These calculated values have been blurred a little, so none is exact.

The approximate r2SCAN+rVV10 with HSE06 band edges value of the hole barrier from MoO3 into SrF2 for orthorhombic MoO3(100) deposited on cubic SrF2(111) is -0.20 eV.
In the approximate HSE06 hybrid DFT description of the V_Zr-Ta_Hf complex in ordered Hf0.5Zr0.5O2 (Pc, #7, an ordered alloy) (remark: Ta_Hf–v_Zr can rearrange into a lower defect), the metastable E_CBM - E(−/2−) is about 3.51 eV.
System: the Sn_C-P_C complex in carbon (Fd-3m, #227); functional: approximate HSE06 hybrid DFT; complex binding energy (positive means attraction) for (P_C-Sn_C)⁺ from P_C⁺ + Sn_C⁰: about -2.51 eV.
With approximate r2SCAN meta-GGA, the migration barrier for 3D percolation for vanadium migration by the interstitial mechanism in TiO2 (I41/amd, anatase, charge +5) is about 1.61 eV.
Note that the approximate HSE06 hybrid DFT interfacial segregation energy relative to bulk Si0.5Ge0.5 for an interfacial Ga_Ge or Ga_Si defect in the Si0.5Ge0.5/Si(001) heterostructure (1.69×10¹⁴ per cm²) (remark: the alloy is an ordered stand-in) is 0.1 eV.
Checked the approximate HSE06 hybrid DFT migration barrier for 3D percolation for diffusion of the Si_Ge-V_Ge complex in diamond-cubic germanium (q=-2, unpaired electrons: 2) (remark: The lowest form has the vacancy as far from the guest as the definition allows, so they may repel, and be kept together only by the definition; At the lowest form or the saddle a carrier is only weakly bound, and spreads over much of the supercell; If the spin changes on the way, to 0 unpaired electrons, the barrier in r2SCAN could be as low as 0.39 eV; If the spin changes on the way, to 0 unpaired electrons, the barrier in HSE06 could be as low as 0.41 eV) and got 0.23 eV.
Q: What is the approximate r2SCAN meta-GGA unrelaxed Wad for HfO2 with a Ta3Ga metal gate (remark: a learned potential made the glass)? A: about 2.2 J/m2.
For a system consisting of HfNBr/GaS bilayer, the approximate r2SCAN+rVV10 with HSE06 band edges electron barrier from GaS into HfNBr is about -1.1 eV.
With the approximate HSE06 + SOC functional, the electron barrier from Si0.09375Ge0.8125Sn0.09375 into Si0.34375Ge0.65625 for the Si0.09375Ge0.8125Sn0.09375/Si1−xGex (x = 0.65625) interface, pseudomorphic on Ge(001) works out to about -0.2 eV.
Entry for the P_Si-N_C complex in zincblende carborundum: approximate HSE06 hybrid DFT metastable E_CBM - E(2+/+) = about 0.71 eV.
